Estimated by a model fitted to DFT

Q: What does ML-predicted HSE give for a Re dopant on an Al site neighboring a Sn dopant on an Al site in alpha-Al2O3 in R-3c?
A: The pair binding energy for neutral pair from neutral constituents (positive if bound) is 0.72 eV.

Q: What does ML-predicted HSE give for a Cl dopant on an O site neighboring a native O interstitial in bixbyite In2O3?
A: The pair binding energy for Fermi level in the middle of the gap (positive if bound) is 0.04 eV.

Task: estimate the ML-HSE result for C on O's site next to interstitial Mn in rutile GeO2 in P42/mnm.
Answer: pair binding energy for Fermi level at the valence band maximum (positive if bound) -4.03 eV

Q: What does estimated HSE give for Ag on Si's site next to interstitial N in diamond cubic Si in Fd-3m?
A: The pair binding energy for Ag_Si^0 + N_i^+ ⇌ (Ag_Si-N_i)^+ (positive if bound) is 1.16 eV.

Task: estimate the ML-estimated HSE result for a B dopant on an Y site neighboring the H interstitial in cubic Y2O3.
Answer: pair binding energy for B_Y^2- + H_i^- ⇌ (B_Y-H_i)^3- (positive if bound) 0.27 eV

Q: What does surrogate HSE give for a Ba dopant on an Al site neighboring the Al vacancy in wurtzite AlN?
A: The pair binding energy for neutral pair from neutral constituents (positive if bound) is 2.51 eV.

Task: estimate the estimated HSE result for a Ge dopant on a Mo site neighboring the Cu interstitial in 2H-MoS2 in P63/mmc.
Answer: pair binding energy for neutral pair from neutral constituents (positive if bound) 1.62 eV

Task: estimate the ML-predicted HSE result for a W dopant on a B site neighboring the H interstitial in zinc-blende BN.
Answer: pair binding energy for Fermi level at the conduction band minimum (positive if bound) 1.28 eV

Q: What does surrogate HSE give for an In dopant on a Zr site neighboring the F interstitial in zircon (ZrSiO4)?
A: The pair binding energy for In_Zr^- + F_i^+ ⇌ (In_Zr-F_i)^0 (positive if bound) is 1.01 eV.

Q: What does ML-estimated HSE give for a C dopant on a Si site neighboring a Na dopant on a Si site in sinoite (Si2N2O)?
A: The pair binding energy for C_Si^0 + Na_Si^2- ⇌ (C_Si-Na_Si)^2- (positive if bound) is 1.31 eV.

Task: estimate the estimated HSE result for a K dopant on a Zr site neighboring a W dopant on a Zr site in HfZrO4 in Pc (ordered alloy).
Answer: pair binding energy for K_Zr^- + W_Zr^2+ ⇌ (K_Zr-W_Zr)^+ (positive if bound) 0.71 eV

Q: What does ML-HSE give for a W dopant on a Ga site neighboring a native Ga interstitial in zinc-blende GaAs in F-43m?
A: The pair binding energy for Fermi level at the valence band maximum (positive if bound) is -0.85 eV.

Task: estimate the ML-HSE result for interstitial Na next to interstitial Ni in monoclinic ZrO2 in P21/c.
Answer: pair binding energy for Na_i^+ + Ni_i^- ⇌ (Na_i-Ni_i)^0 (positive if bound) 0.46 eV

Q: What does ML-estimated HSE give for a F dopant on an O site neighboring a P dopant on a Sc site in bixbyite Sc2O3?
A: The pair binding energy for F_O^+ + P_Sc^0 ⇌ (F_O-P_Sc)^+ (positive if bound) is 0.62 eV.

Task: estimate the surrogate HSE result for As on C's site next to F on C's site in 4H-SiC in P63mc.
Answer: pair binding energy for As_C^+ + F_C^0 ⇌ (As_C-F_C)^+ (positive if bound) 1.16 eV

Task: estimate the ML-predicted HSE result for a Ti dopant on a La site neighboring a Ti dopant on a La site in A-La2O3.
Answer: pair binding energy for neutral pair from neutral constituents (positive if bound) 0.27 eV

Q: What does surrogate HSE give for a F dopant on an O site neighboring a Li dopant on a Si site in quartz (SiO2) in P3221?
A: The pair binding energy for F_O^+ + Li_Si^+ ⇌ (F_O-Li_Si)^2+ (positive if bound) is 1.37 eV.

Q: What does surrogate HSE give for a Ni dopant on a Hf site neighboring an Y dopant on a Hf site in monoclinic HfO2 in P21/c?
A: The pair binding energy for Ni_Hf^0 + Y_Hf^- ⇌ (Ni_Hf-Y_Hf)^- (positive if bound) is 0.32 eV.

Task: estimate the ML-predicted HSE result for an As dopant on an In site neighboring a La dopant on an In site in zinc-blende InP in F-43m.
Answer: pair binding energy for neutral pair from neutral constituents (positive if bound) 0.34 eV

Task: estimate the ML-predicted HSE result for substitutional Ge neighboring substitutional Pt in C in Fd-3m.
Answer: pair binding energy for Ge_C^0 + Pt_C^2+ ⇌ (Ge_C-Pt_C)^2+ (positive if bound) 0.29 eV

Q: What does ML-HSE give for S on O's site next to interstitial Hf in HfSiO4 in I41/amd?
A: The pair binding energy for S_O^0 + Hf_i^3+ ⇌ (S_O-Hf_i)^3+ (positive if bound) is 0.62 eV.

Task: estimate the ML-HSE result for a Cl dopant on an O site neighboring a S dopant on an O site in rutile (TiO2).
Answer: pair binding energy for Cl_O^+ + S_O^0 ⇌ (Cl_O-S_O)^+ (positive if bound) 0.05 eV

Q: What does ML-HSE give for a Hf dopant on a Ga site neighboring an O dopant on a N site in wurtzite GaN in P63mc?
A: The pair binding energy for Hf_Ga^+ + O_N^+ + 2 e⁻ ⇌ (Hf_Ga-O_N)^0 (positive if bound) is -0.25 eV.